Approximate values from a learned model for known or invented materials (not first-principles results).

Crystal; Space group; Theory; C13 [GPa]
Ga2W2Hf; P-1; ML-r²SCAN; 114
Mn2Cr3Pd3; Pmmm; ML-r²SCAN; 100
AgYBaSe3; P21/m; ML-r²SCAN+rVV10; 32
IrRu7Se4O8; C2/c; ML-r²SCAN+rVV10; 106
Sc4Ir3Se; Cmmm; ML-r²SCAN; 108
SnAuPaTe3; Cc; ML-r²SCAN+rVV10; 24
CuPt2Y4; R-3m; ML-r²SCAN; 67
C6H4VPb2N5; Cc; ML-r²SCAN+rVV10; 15
La2VRh3P4; P-4m2; ML-r²SCAN; 103
ScSbO4; C2/c; ML-r²SCAN; 123
La6Ga2Co6Si9B12; Fmmm; ML-r²SCAN; 69
Bi2AlGa; P-4m2; ML-r²SCAN; 33
FeNiCuKrS4; P1; ML-r²SCAN; 30
Ca2Pb3(BiO4)3Cl; P63/m; ML-r²SCAN; 36
Pr7Hg3; P63mc; ML-r²SCAN; 30
Y2B4C; Immm; ML-r²SCAN; 66
SrLa(PO4)2; C2/m; ML-r²SCAN; 44
MgZrBa; P4/nmm; ML-r²SCAN; 14
Mn2As3O10; P-1; ML-r²SCAN+U; 37
Hf2Si6SeS3O12; P63mc; ML-r²SCAN+rVV10 and r²SCAN; 26
Pd5Se; C2/m; ML-r²SCAN; 122
Ba3SrGe2O8; P-3m1; ML-r²SCAN; 41
AuSmI2; P4/nmm; ML-r²SCAN+rVV10; 12
Bi2Cs8Te; Immm; ML-r²SCAN+rVV10; 5
ZrAg4C4; I4/m; ML-r²SCAN; 54
GeCaPd2Li4; Amm2; ML-r²SCAN; 31
Sc2Nb7N5; P63/mmc; ML-r²SCAN; 143
Ca2Fe9Sb3Ir4; P63/mmc; ML-r²SCAN; 80
VCu2CsS4; Ama2; ML-r²SCAN; 12
CrSi(PO4)2; P21/m; ML-r²SCAN+U; 26
ScNdTe6; C2/m; ML-r²SCAN+rVV10; 22
CaTc(CO3)2; R-3; ML-r²SCAN; 77